Learned estimates of DFT results for materials that may not exist:

With ML-r2SCAN, we obtain for a neutral Sb vacancy in SbS (space group Fm-3m) (Sb-rich) a formation energy of -0.78 eV. Calculations on a-ZrO2 covered by largely disordered ScCr, with 2 interfacial O atoms per nm² with ML-r2SCAN (remark: a learned potential made the glass; this method failed a lab check) yield an effective work function of 3.46 eV. With ML-r2SCAN+rVV10 with HSE06 band edges, we obtain for C2/c Y2SiO5(11-1) on P41212 TeO2(100), fit 2 a valence offset (film less substrate) of -0.62 eV. Calculations on Cs7Mo3O13 (space group P21/m) with ML-r2SCAN+U yield a shear modulus of 8.8 GPa. With ML-r2SCAN+rVV10 with HSE06 band edges, we obtain for Sn(100) on In2O3(11−20) (corundum type) an electron barrier of -0.65 eV. With ML-HSE06, we obtain for KGeICl2 (space group Cm) an estimated band gap of 1.57 eV. With an ML model of the study of adsorption in HSE06 (starting from r2SCAN+rVV10's structures), we obtain for the (001) surface of AgLiHgGeTe4 (space group I-4) an adsorption energy of S by HSE06 of 0.61 eV. Calculations on Al4Ni5V(100) surface (space group P4/mmm, No. 123) with ML-r2SCAN yield a work function of 4.36 eV. Calculations on BrH2LuO2 (space group P21/m, No. 11) with ML-DD-r2SCANH with spin-orbit coupling yield an estimated band gap of 6.49 eV. Calculations on O8P2Zn3 (space group Cmce, No. 64) (T/K = 300) with ML-r2SCAN yield an isotopically pure lattice thermal conductivity of 2.06 W/(m K). With ML-r2SCAN, we obtain for AgAlS4Zn2(100) surface (space group I-42m, No. 121) (from the bulk band edges) an ionization energy of 6.58 eV. Calculations on the (0001) surface of HfZr3C2 (space group P63/mmc) with ML-RPBE yield an adsorption energy of H by RPBE of -1.27 eV. Calculations on a-ZrO2 covered by AlW with ML-r2SCAN (remark: a learned potential made the glass) yield a unrelaxed work of separation of 2.31 J/m². With ML-r2SCAN, we obtain for BF7S (space group R3, No. 146) a hole mass of 19.9 m_e. With ML-r2SCAN+rVV10 with HSE06 band edges, we obtain for vanadium incorporated on the Hf sublattice in HfS2 (space group P63/mmc, No. 194) (at the chemical potential limit most favorable to the defect) (remark: further charges may be stable) a formation energy with Fermi level in mid gap of 0.89 eV. With an ML model of a dielectric-dependent hybrid with spin–orbit coupling, we obtain for Sr0.5Ca0.5Zr0.75Ti0.25O3/KNbO3 on SrTiO3(001) (remark: this method failed a lab check) a hole barrier from the first layer into the second of -0.24 eV.